Calculated results with some random noise added

According to approximate HSE06, Bi on the Si site paired with a Bi atom occupying a Si site in silicon has a +1/0 level relative to the VBM of 0.79 eV.

At the approximate HSE06 level, the nearest-neighbour configuration of the Ta-on-Hf substitution and substitutional Mg on the Hf site in polar orthorhombic HfO2 (remark: some electrons of Mg_Hf–Ta_Hf(-6) may be the host's own; Mg_Hf–Ta_Hf(-6) may not be converged; some electrons of Ta_Hf(-4) may be the host's own) shows a fixed-charge binding energy for Mg_Hf(-2) + Ta_Hf(-4) → Mg_Hf–Ta_Hf(-6) of -1.17 eV.

According to approximate HSE06, the Ga_Al substitutional defect as a nearest neighbour of the Cu interstitial in α-Al2O3 has a +3/+2 charge-state transition energy above the VBM of 0.83 eV.

At the approximate HSE06 level, F on O's site next to Sr on Hf's site in Hf0.5Zr0.5O2 in hafnia's polar orthorhombic form, with Hf and Zr in alternate (001) planes shows a complex binding energy for total charge -1 of 0.77 eV.

According to approximate HSE06, a vacancy of Ge next to interstitial O in SiGe, ordered as zinc blende (the real alloy is random) (remark: the host may rearrange around v_Ge–O_i(-1); v_Ge–O_i can rearrange into a lower defect; v_Ge(-1) can rearrange into a lower defect) has a binding energy (positive if they attract) (v_Ge(-1) + O_i(0) → v_Ge–O_i(-1)) of 2.69 eV.

At the approximate HSE06 level, Ge on Si's site next to a vacancy of Si in β-Si3N4 (remark: Ge_Si–v_Si can rearrange into a lower defect; v_Si can rearrange into a lower defect) shows a complex binding energy for total charge 0 of -0.39 eV.

According to approximate HSE06, the Cl_O-Cl_O pair in monoclinic Ga2O3 has a stabilization energy of the pair in Cl_O(+1) + Cl_O(+1) → Cl_O–Cl_O(+2) of -0.05 eV.

At the approximate HSE06 level, nitrogen on the oxygen site beside a F_O substitution in bixbyite Sc2O3 shows a +1/0 level relative to the VBM of 2.05 eV.

According to approximate HSE06, the Mg_Ga-Si_As complex in zinc-blende GaAs (F-43m) has a binding energy (attraction positive) for Mg_Ga(-1) + Si_As(-1) + 2 h⁺ → Mg_Ga–Si_As(0) of 0.39 eV.

At the approximate r2SCAN level, the Ni interstitial, q = +2 in HfSiO4 (zircon-type, unpaired electrons: 2) shows a kinetic barrier to long-range diffusion (along [0 0 1]) of 0.38 eV.

According to approximate HSE06, Li on Al's site next to Zn on Al's site in wurtzite AlN (P63mc) has a binding energy associated with Li_Al(+1) + Zn_Al(0) → Li_Al–Zn_Al(+1) of 0.05 eV.

According to approximate HSE06, the Mo_W-V_Se complex in 2H-WSe2 (P63/mmc) has a binding energy (Fermi level at the valence band's top) of -0.03 eV.

At the approximate HSE06 level, the N_C-Sn_C complex in diamond shows a fixed-charge binding energy for N_C(-1) + Sn_C(0) → N_C–Sn_C(-1) of 2.49 eV.

At the approximate HSE06 level, Hf_i in the +2 charge state in CaF2 (fluorite-type, unpaired electrons: 2) shows a migration energy (in all three dimensions) of 2.8 eV.

According to approximate r2SCAN, interstitial Ge in the 0 charge state in MoS2 (P63/mmc) (bulk 2H) (remark: r2SCAN's barrier changed by -0.16 eV from the smaller supercell to the larger, so it may not be converged in the cell's size) has a migration barrier (within the (0 0 1) plane) of 1.05 eV.

At the approximate HSE06 level, the V_Ge defect as a nearest neighbour of a single P atom replacing Ge in alpha-quartz GeO2 (remark: the host may rearrange around P_Ge–v_Ge(+1); the host may rearrange around P_Ge–v_Ge(0); P_Ge–v_Ge can rearrange into a lower defect) shows a ε(+1/0) measured down from the conduction band edge of 2.85 eV.

According to approximate HSE06, a F atom occupying an O site next to F on the O site in α-SnO has a binding energy (Fermi level at the valence band's top) of -0.05 eV.

At the approximate HSE06 level, a vacancy left by a missing Cd atom immediately neighbouring a single P atom replacing Te in sphalerite-type CdTe (remark: the host may rearrange around P_Te–v_Cd(-1); P_Te–v_Cd can rearrange into a lower defect) shows a position of the -1/-2 level above the VBM of 0.82 eV.

According to approximate HSE06, Ga in place of one Zr atom in monoclinic ZrO2 (P21/c) (remark: the host may rearrange around Ga_Zr(+1); the host may rearrange around Ga_Zr(+2)) has a thermodynamic +2/+1 level above the valence band of 0.55 eV.

At the approximate HSE06 level, a F_O substitution paired with Hf replacing a Si atom in α-quartz SiO2 (remark: the host may rearrange around F_O(0)) shows a E_B (neutral) of 0.63 eV.

According to approximate HSE06, a complex of carbon replacing a nitrogen atom and magnesium in place of one boron atom in cubic BN has a binding energy when E_F lies at the valence band's top of 1.51 eV.

According to approximate HSE06, the first-neighbour pair formed by Cd on the Ga sublattice and C on the Ga sublattice in wurtzite GaN (P63mc) has a charge-neutral pair binding energy of 3.99 eV.

According to approximate r2SCAN, N_int in charge state -1 in Ge (Fd-3m) (diamond-cubic) (remark: At the lowest form or the saddle a carrier is only weakly bound, and spreads over much of the supercell) has a migration enthalpy (in all three dimensions) of 0.85 eV.

At the approximate HSE06 level, substitutional O on the N site directly beside one H atom in an interstitial position in orthorhombic Si2N2O (remark: the host may rearrange around O_N–H_i(-2); some electrons of O_N(-3) may be the host's own) shows a binding energy (positive if they attract) (Fermi level at the conduction band's bottom) of -0.7 eV.